Approximate values: calculated results with some random noise added.

Modelling the silicon–calcium complex (Si_Ga–Ca_Ga) in wurtzite gallium(III) nitride with approximate hybrid DFT (HSE06), one finds that the binding energy (positive if they attract) (between neutral defects) is about 3.20 eV.
The entry for the vacancy–tungsten complex (V_O–W_Hf) in ordered Hf₀.₅Zr₀.₅O₂ (Pc, long-range-ordered alloy) records the approximate hybrid DFT (HSE06) binding energy (positive if they attract) (between neutral defects) as about 1.0 eV.
Applied to the vacancy–silver complex (V_S–Ag_Zn) in cubic zinc(II) sulfide, approximate hybrid DFT (HSE06) gives the binding energy (positive if they attract) (between neutral defects) as 2.1 eV.
The value we adopt for the approximate hybrid DFT (HSE06) binding energy (positive if they attract) (between neutral defects) of the silicon–magnesium complex (Si_Sc–Mg_Sc) in cubic scandium(III) oxide is 5.80 eV.
For C on N's site next to Mg on Ga's site in wurtzite GaN (P63mc), the approximate hybrid DFT (HSE06) binding energy (positive if they attract) (between neutral defects) is about 0.80 eV.
When the chlorine–chlorine complex (Cl_Te–Cl_Te) in sphalerite zinc telluride (remark: the host may rearrange around Cl_Te–Cl_Te(0)) is treated with approximate hybrid DFT (HSE06), the binding energy (positive if they attract) (between neutral defects) is about 1.81 eV.
